Surrogate-model predictions

{"formula": "3C-CSi", "case": "silicon-site chlorine next to a carbon vacancy (Cl_Si–V_C)", "xc": "estimated DFT-HSE06", "Eb for (Cl_Si-V_C)⁰ from Cl_Si⁰ + V_C⁰ (energy cost of separating the pair) [eV]": 3.82}
{"formula": "2H-WSe2", "sg": "P63/mmc", "case": "C on W's site next to Nb on W's site", "xc": "estimated DFT-HSE06", "Eb for neutral pair from neutral constituents (energy cost of separating the pair) [eV]": 0.29}
{"formula": "ordered Hf0.5Zr0.5O2", "sg": "No. 7", "case": "hafnium-site scandium next to oxygen-site silicon (Sc_Hf–Si_O), an ordered alloy", "xc": "surrogate DFT-HSE06", "Eb for (Sc_Hf-Si_O)⁺¹ from Sc_Hf⁻¹ + Si_O⁺² (energy cost of separating the pair) [eV]": 1}
{"formula": "diamond-cubic Ge", "sg": "No. 227", "case": "single vacancy next to an interstitial cobalt atom (V_Ge–Co_i)", "xc": "surrogate DFT-HSE06", "Eb for neutral pair from neutral constituents (energy cost of separating the pair) [eV]": 1.84}